Machine-learning estimates, not calculations

## HfO<sub>2</sub> in #29, Lu<sub>Hf</sub>-Ti<sub>Hf</sub> pair
ML-hybrid DFT (HSE06) results
binding energy (positive if they attract) (Lu_Hf(0) + Ti_Hf(0) → Lu_Hf–Ti_Hf(0)): 0.24 eV

## alpha-Al2O3 in R-3c, Nb on Al's site next to interstitial O
ML-predicted hybrid DFT (HSE06) results
binding energy (positive if they attract) (Nb_Al(-1) + O_i(-2) → Nb_Al–O_i(-3)): 0.28 eV